Estimates, from a fitted model

# ML-estimated bulk modulus [gigapascals]; ML-estimated hardness [HV]; ML-estimated average atomic volume [Å³]
VGaO4 is 111 831 11.91
Sc0.99Dy0.01B2 is 196 1778 10.09
Ta2MnC is 239 899 13.16
CuFe2As2O7.5S2.5H2 is 44.8 344 13.16
Ba3.3Sr0.7As2.6 is 31.9 195 36.4
Lu2Mo2O7 is 182 1237 11.93
Ge1.03Se0.73S0.27 is 37.5 137 22.2
Rh3C is 266 586 11.96
Ni2IrO4 is 186 925 10.24
BaDy2Ga2O7 is 138 857 13.63
Zr2Mn is 100 445 19.34
ZrSnS is 110 388 20.2
PrNi4 is 130 450 14.49
KInO2 is 98 368 14.34
H12Mg6O24Si6 is 59 501 9.86
Mg0.99Cd0.01Se is 63 177 20.6
Al4Ru is 125 667 15.47
hexagonal PrPt3 [P6_3/mmc, No. 194] is 166 358 17.81
HoPt3C is 195 514 15.23
CaC4F6 is 17.9 202 13.46
CuFe2O3 is 147 555 11.01
V2GaSb3 is 82 396 20.1
Os0.3Ir0.7 is 371 372 14.03
LuCoGe3 is 109 407 17.10
PrSbO3 is 79 476 15.99
K2PdBr6 is 16.2 80 30.1
Mg0.4606Zn0.0294Fe0.483Ti0.027S is 71 249 18.19
Ba6Hf4Sn2C5 is 55 385 25.4
Hg0.96Cd0.04Br is 16.8 27.9 30.3
Yb2Fe4Pt6O19 is 225 1109 10.98
PdMgO2 is 152 905 10.78
GdPdCu4 is 121 481 14.95